Estimates for ideal, clean interfaces

Formula & Method & Remark & Work of separation [J m⁻²] \\
\hline
I4/mmm NbPd3(112) on Pm-3m CuAu3(100) & ML-estimated r²SCAN+rVV10 & - & 3.38 \\
P4/mcc NbTe4(100) on P4/mbm V3B2(100) & ML-estimated r²SCAN+rVV10 & - & 2.35 \\
Fm-3m PrH2(111) on Pm-3m LiTl(110) & ML-estimated r²SCAN+rVV10 & - & 1.05 \\
Im-3m Cr(100) on R-3m RbLuSe2(10-14) & ML-estimated r²SCAN+rVV10 & this method failed a lab check: work of separation & 0.86 \\